Ta2NbAu (P4/mmm) was studied in ML-DFT-r2SCAN, where its plasma frequency equals 5.3 eV.
ordered FeSn0.5Ge0.5 (P4/nmm) was studied in ML-DFT-r2SCAN, where its plasma frequency equals 4.0 eV.
Within ML-DFT-r2SCAN, Y5PdAg4 (P4/mmm) is found to have a plasma frequency of 4.8 eV.
Within ML-DFT-r2SCAN, Ba3AgIn2 (Cmmm) is found to have a plasma frequency of 3.6 eV.
Sc7Ta7Ti8MnNb9 (R3m) was studied in ML-DFT-r2SCAN, where its plasma frequency equals 2.6 eV.
Within ML-DFT-r2SCAN, MoPd5Ag2 (I4/mmm) is found to have a plasma frequency of 3.4 eV.
La2NiC (Immm) was studied in ML-r2SCAN+rVV10, where its plasma frequency equals 3.2 eV.
Mg4PdSe5 (C2/m) was studied in ML-DFT-r2SCAN, where its plasma frequency equals 1.3 eV.
Within ML-DFT-r2SCAN, Sr3VSb3 (Cmme) is found to have a plasma frequency of 0.8 eV.
Within ML-DFT-r2SCAN, V6AuZn (Pm-3) is found to have a plasma frequency of 2.0 eV.
CaYSi2 (Amm2) was studied in ML-DFT-r2SCAN, where its plasma frequency equals 3.0 eV.
CaPtAl2 (Cmcm) was studied in ML-DFT-r2SCAN, where its plasma frequency equals 4.7 eV.
Mn4Fe3Al (P4mm) was studied in ML-DFT-r2SCAN, where its plasma frequency equals 2.6 eV.
Cs3CeV2Se6 (C2/m) was studied in ML-DFT-r2SCAN, where its plasma frequency equals 0.4 eV.
Mg3Ir4Al (Im-3m) was studied in ML-DFT-r2SCAN, where its plasma frequency equals 7.3 eV.
Within ML-DFT-r2SCAN, RhV2Te4 (P3) is found to have a plasma frequency of 1.1 eV.
Ba8Ca2Mg (C2/m) was studied in ML-DFT-r2SCAN, where its plasma frequency equals 1.2 eV.
Within ML-DFT-r2SCAN, LaScAu2 (R-3m) is found to have a plasma frequency of 3.6 eV.
Within ML-DFT-r2SCAN, CaLaPdGe2 (I-4m2) is found to have a plasma frequency of 3.1 eV.
Within ML-DFT-r2SCAN, Y2CoPd (P4/mmm) is found to have a plasma frequency of 4.4 eV.
In4As3S (I-42m) was studied in ML-r2SCAN+rVV10, where its plasma frequency equals 3.5 eV.
Rh2CuSn4 (R-3m) was studied in ML-DFT-r2SCAN, where its plasma frequency equals 5.8 eV.
MnPdAs2 (Pmn21) was studied in ML-DFT-r2SCAN, where its plasma frequency equals 3.8 eV.
Within ML-DFT-r2SCAN, SmTiGe (I4/mmm) is found to have a plasma frequency of 2.3 eV.